Machine-learning estimates, not calculations

Calculations on ZrNi3 (0001) grown on ScB2 (0001) with ML-r2SCAN+rVV10 yield a work of separation of 5.72 J/m^2. Calculations on P4/mmm BaNb7O9(001) on Fm-3m MgO(100) with ML-r2SCAN+rVV10 (remark: this method failed a lab check: work of separation) yield a work of separation of 1.76 J/m^2. With ML-r2SCAN+rVV10, we obtain for Ta3Al2C (110) grown on cubic ZrO2 (110) (remark: this method failed a lab check: work of separation) a work of separation of 2.4 J/m^2. With ML-r2SCAN+rVV10, we obtain for ScNi2 (111) grown on Pt (111) a work of separation of 5.37 J/m^2. Calculations on NbAs (101) grown on ZnAl2Te4 (100) with ML-r2SCAN+rVV10 (remark: this method failed a lab check: work of separation) yield a work of separation of 1.39 J/m^2. Calculations on Co2MnSn (110) grown on Cu2O (110) with ML-r2SCAN+rVV10 (remark: this method failed a lab check: work of separation) yield a work of separation of 2.22 J/m^2. Calculations on Zr3Te (100) grown on GaP (110) with ML-r2SCAN+rVV10 (remark: this method failed a lab check: work of separation) yield a work of separation of 2.33 J/m^2. With ML-r2SCAN+rVV10, we obtain for CoPt (100) grown on YPt2 (100) a work of separation of 3.79 J/m^2. With ML-r2SCAN+rVV10, we obtain for RuO2 (100) grown on Ti3InN (100) a work of separation of 5.22 J/m^2. With ML-r2SCAN+rVV10, we obtain for V3B2 (100) grown on PrOBr (001) (remark: this method failed a lab check: work of separation) a work of separation of 0.89 J/m^2. Calculations on TaN (11-20) (P-6m2) grown on tetragonal ZrO2 (001) with ML-r2SCAN+rVV10 (remark: this method failed a lab check: work of separation) yield a work of separation of 2.16 J/m^2. With ML-r2SCAN+rVV10, we obtain for PtTe (0001) grown on W2C (101) a work of separation of 2.31 J/m^2. With ML-r2SCAN+rVV10, we obtain for P42/mnm MgH2(100) on F-43m ZnSe(110) a work of separation of 0.64 J/m^2. Calculations on Lu2Sn2O7 (110) grown on ferroelectric orthorhombic HfO2 (110) with ML-r2SCAN+rVV10 yield a work of separation of 2.18 J/m^2. With ML-r2SCAN+rVV10, we obtain for YSe (100) grown on Ru4Si3 (001) a work of separation of 2.44 J/m^2. With ML-r2SCAN+rVV10, we obtain for ScS (100) grown on tetragonal BaTiO3 (100) (remark: this method failed a lab check: work of separation) a work of separation of 1.49 J/m^2.